Within ML-r²SCAN, La2ScGaO6 in P2_1/c, No. 14 is found to have a modulus of rigidity (G) of 85 GPa.
amorphous Zn0.38Si0.33Ge0.17Ga0.12O1.56 was studied in ML-r²SCAN+rVV10 (remark: a learned potential made the glass), where its formation energy E_f equals -2.2 eV atom⁻¹.
Within ML-r²SCAN+U, Fe3Co3As4P2O24 in P-1 (at 300 K) is found to have a lattice thermal conductivity without isotope scattering of 3 W/mK.
Cd4N3 (100) in I4/mmm, No. 139 was studied in ML-RPBE, where its RPBE adsorption energy of H equals -0.6 eV.
Within ML-r²SCAN+rVV10, a film of cubic Ca3SnO(110) on cubic La2Zr2O7(110) (remark: this method failed a lab check) is found to have an interfacial work of separation of 1.0 J/m2.
Within ML-r²SCAN+rVV10 with HSE06 band edges, orthorhombic Co2Si(100)/cubic MgSc2S4(100) (remark: this method failed a lab check) is found to have an E_c − E_F at the interface of 0.6 eV.
Within ML-r²SCAN, KNa(OH)2 in P2_1/m, No. 11 (at 300 kelvin) is found to have a lattice thermal conductivity without isotope scattering of 1.8 W/mK.
Within ML-r²SCAN+U, BaCa4Cr4TiO15 in C2/c is found to have a heat of formation of -2.8 eV atom⁻¹.
The (0001) surface of Fe3Ru5Pt10 in R-3 was studied in ML-r²SCAN, where its workfunction equals 5.1 eV.
rubidium selenate in C2/m, No. 12 was studied in ML-r²SCAN, where its ε_inf equals 2.4.
Mg15WGe16O48 in P-42_1c, No. 114 was studied in ML-r²SCAN, where its predicted E_gap equals 0.4 eV.
Within ML-r²SCAN+rVV10, the VS2–GaS monolayer interface is found to have a work per unit area to rigidly separate the interface of 0.3 J/m2.
Interstitial oxygen (O_i) in scheelite-type sodium lanthanum tungstate in I-4, No. 82 was studied in ML-HSE (remark: further charges may be stable), where its (+1/0) charge transition level above the VBM equals 1.2 eV.
amorphous Hf0.62Si0.3Mg0.08O1.92 was studied in ML-r²SCAN with HSE06's shift (remark: a learned potential made the glass; this method failed a lab check), where its predicted optical band gap (Tauc) equals 5.8 eV.
BaEu3(P2O7)2 in R3m, No. 160 (at 300 kelvin) was studied in ML-r²SCAN+U, where its lattice thermal conductivity without isotope scattering equals 1.1 W/mK.
Within ML-r²SCAN+rVV10, KTlCdSe3 in Cc, No. 9 is found to have a hole effective mass of 1.1 m0.